Estimates, from a fitted model

Columns: ML-estimated heat of formation [eV/at.]; ML-estimated bulk modulus B [GPa]; ML-estimated thermal conductivity [W/(cm K)]
Al2CoTe4 | -0.49 34 0.027
TlSb3 | -0.02 32 0.072
Zr2P | -1.22 140 0.13
Ir0.82Mo0.18 | -0.19 340 0.53
Cs2RbBiCl6 (Fm-3m, no. 225) | -1.79 16 0.0038
Ge0.97W0.03 | 0.04 74 0.09
BSe4S | -0.13 16 0.021
In1.35Tl0.45Se | -0.40 32 0.039
EuI3 | -1.50 17 0.010
GdMg0.75Co0.25O2.968 | -3.15 160 0.036
SrSe3 (P63/mmc) | -1.14 36 0.011
BiH1.61S0.39 | 0.04 18 0.040
AlCoO3 | -2.36 240 0.11
PbS2 | -0.36 56 0.015
RbReMoCl2O5 | -1.78 21 0.018
Ca3Ga2GeO7 | -2.67 100 0.023